Estimates, from a fitted model

Chapter 3 focuses on TiGa2, with an ML-estimated polycrystalline Young's modulus of 182 GPa.
Chapter 3 focuses on TiPtS4, with an ML-estimated zero-frequency dielectric constant of 24.1.